orthorhombic barium iron manganese sulfide Ba<sub>2</sub>FeMnS<sub>5</sub> in Cmc2<sub>1</sub>; ML-r2SCAN shifted to the HSE06 gap; refractive index at 589 nm (along c): 2.68